Estimated by a model fitted to DFT

Q: What does ML-estimated r2SCAN+rVV10 give for P6/mmm ThIr5(11-21) on Pm-3m NiAl(110)?
A: The separation work is 3.88 J/m2.

Task: estimate the ML-estimated r2SCAN+rVV10 result for Pm3̄m CoAl (111)/P4/nmm InBi (001).
Answer: separation work 2.75 J/m2

Q: What does ML-estimated r2SCAN+rVV10 give for P6₃/mmc NiSb (101̄1)/Fm3̄m Cu (111)?
A: The separation work is 2.47 J/m2.

Q: What does ML-estimated r2SCAN+rVV10 give for Pm3̄m PrMg (100)/Imma Zn₂SnO₄ (001) [spinel (100)] (remark: this method failed a lab check: work of separation)?
A: The separation work is 2.98 J/m2.

Q: What does ML-estimated r2SCAN+rVV10 give for Fm-3m Rh(111) on Ibam Ti6Ge5(110)?
A: The separation work is 5.03 J/m2.

Q: What does ML-estimated r2SCAN+rVV10 give for Pm3̄m HfRu (110)/I4/mmm NbPd₃ (001)?
A: The separation work is 4.59 J/m2.

Task: estimate the ML-estimated r2SCAN+rVV10 result for P4/mmm MnPd(001) on Pm-3m ScPd3(110).
Answer: separation work 3.77 J/m2

Q: What does ML-estimated r2SCAN+rVV10 give for Fm3̄m Ba₂MgWO₆ (100)/P4/nmm NdSF (001)?
A: The separation work is 1.16 J/m2.